Rough figures, taken from calculations and perturbed at random.

Method: approximate HSE06; property: metastable (2−/3−) thermodynamic transition level below the conduction band edge; structure: the N_O–Ge_La center in hexagonal lanthanum sesquioxide (remark: the host may rearrange around Ge_La–N_O(-2)); value: 0.8 eV.
Next is the W_Hf–Sc_Hf center in hafnium zirconate (Pc, ordered alloy structure), where approximate HSE06 puts the metastable (2−/3−) thermodynamic transition level below the conduction band edge at 0.3 eV.
What does approximate HSE06 give for the metastable (2+/+) thermodynamic transition level below the conduction band edge of the Y_Zr–N_O center in monoclinic zirconium(IV) oxide? 3.78 eV.
We consider Cl on S's site next to a vacancy of S in zinc-blende ZnS (F-43m), for which the approximate HSE06 metastable (3+/2+) thermodynamic transition level below the conduction band edge is about 1.78 eV.
With the approximate HSE06 functional, the metastable (+/0) thermodynamic transition level below the conduction band edge for Al on Sn's site next to Ga on Sn's site in rutile SnO2 (P42/mnm) (remark: the host may rearrange around Al_Sn–Ga_Sn(+1); a lower state of Al_Sn–Ga_Sn(+1) may be missing; the host may rearrange around Al_Sn–Ga_Sn(0)) works out to 2.10 eV.
Note on the Oᵢ–Si_Y center in cubic yttrium sesquioxide (remark: the host may rearrange around Si_Y–O_i(0)): metastable (+/0) thermodynamic transition level below the conduction band edge with approximate HSE06 is about 3.08 eV.
Note that the approximate HSE06 metastable (5+/4+) thermodynamic transition level below the conduction band edge for the C_O–Al_In center in bixbyite diindium trioxide (Ia-3) is 1.5 eV.
Approximate HSE06 predicts the metastable (6+/5+) thermodynamic transition level below the conduction band edge for a N_O center in A-type lanthanum sesquioxide (remark: the host may rearrange around N_O(+5); N_O(+5) may not be converged) to be about 4.69 eV.
Approximate HSE06 predicts the metastable (+/0) thermodynamic transition level below the conduction band edge for the Hᵢ–V_Si center in sinoite (disilicon dinitride oxide) (remark: the host may rearrange around v_Si–H_i(+1); the host may rearrange around v_Si–H_i(0); v_Si–H_i(0) may not be converged) to be 4.8 eV.
In approximate HSE06, the metastable (−/2−) thermodynamic transition level below the conduction band edge associated with the Zr_Hf–C_O center in hafnium(IV) oxide (Pca2₁) is 2.91 eV.
The table lists the approximate HSE06 metastable (3+/2+) thermodynamic transition level below the conduction band edge for the Liᵢ–C_O center in low quartz (silicon(IV) oxide) (remark: the host may rearrange around C_O–Li_i(+3); C_O–Li_i(+3) may not be converged) as 6.67 eV.
For the Hᵢ–V_N center in β-trisilicon tetranitride (remark: the host may rearrange around v_N–H_i(0)), the metastable (+/0) thermodynamic transition level below the conduction band edge at the approximate HSE06 level of theory is about 4.82 eV.
As for Mg on Ti's site next to a vacancy of Sr in tetragonal SrTiO3 (I4/mcm) (remark: sensitive to the host's soft mode; the perfect host can distort, which the reference lacks; the host may rearrange around Mg_Ti–v_Sr(0)), the metastable (0/−) thermodynamic transition level below the conduction band edge with approximate HSE06 comes out at 2.71 eV.
The predicted metastable (3+/2+) thermodynamic transition level below the conduction band edge for the Hᵢ–V_O center in magnesium monoxide (Fm-3m), using approximate HSE06, is 4.7 eV.
The metastable (−/2−) thermodynamic transition level below the conduction band edge that approximate HSE06 assigns to Li on Zn's site next to interstitial H in zinc-blende ZnSe (F-43m) is about 0.68 eV.
